{"formula": "AgCuCdSiTe4", "sg": "I-4, No. 82", "xc": "ML-r2SCAN+rVV10", "ZPVE [meV/atom]": 24.7}
{"formula": "Mg3(AsO4)2", "sg": "P-1, No. 2", "xc": "ML-r2SCAN+U", "ZPVE [meV/atom]": 78}
{"formula": "ordered CdTe0.75Se0.25", "sg": "P-43m, No. 215", "xc": "ML-r2SCAN+rVV10", "ZPVE [meV/atom]": 19.6}
{"formula": "SrHCl", "sg": "P4/nmm", "xc": "ML-r²SCAN", "ZPVE [meV/atom]": 71.8}
{"formula": "YF3", "sg": "R-3c", "xc": "ML-r²SCAN", "ZPVE [meV/atom]": 44.3}
{"formula": "Bi3MnAlS7", "sg": "P63", "xc": "ML-r²SCAN", "ZPVE [meV/atom]": 34.1}
{"formula": "CsBaCl3", "sg": "Pnma, No. 62", "xc": "ML-r2SCAN+rVV10", "ZPVE [meV/atom]": 18.4}
{"formula": "Ta5Sn4", "sg": "P41212, No. 92", "xc": "ML-r²SCAN", "ZPVE [meV/atom]": 25.5}